Estimates, from a fitted model

# ML-estimated band gap [eV]; ML-estimated total thermal conductivity [W/(cm K)]
AlAs0.76Sb0.24 1.75, 0.214
CeCo4P12 0.18, 0.132
S3Mo2O (P63/mmc) 1.89, 0.339
LaGa3(AlO3)4 5.68, 0.0367
Hg7.5P3.9As0.1Cl6 2.06, 0.0070
Pd(ClO3)2 2.38, 0.0311
CsPbI2.47Br0.53 1.95, 0.00241
K4BiSb3S7 1.39, 0.0073
Ga0.96Cd0.1Sb0.9Se0.04 0.68, 0.060
DyOF 6.78, 0.051
Mo0.69W0.31S0.09Se1.91 1.60, 0.190
SbSeMo 0.46, 0.0493
Ti(GeO2)2 1.77, 0.0240
Te4SnHgAg2 (Pmn21) 0.34, 0.0067
BaAl4Sn4Se6S9 2.30, 0.0071
V2Se2O10.9S0.1 2.44, 0.0310
In4ZnSAs4 0.76, 0.0500
ZnSiSb2 1.18, 0.128
CuHg3(SeCl2)2 1.86, 0.00468
Ba2V2(SO5)3 2.40, 0.0191
Ge0.27Sn0.73Se0.9O0.1 0.98, 0.0062
Sm6YAgI4O21 3.14, 0.0108
Re0.97W0.03STe 0.96, 0.074
DyKSe2 (C2/m) 3.07, 0.0271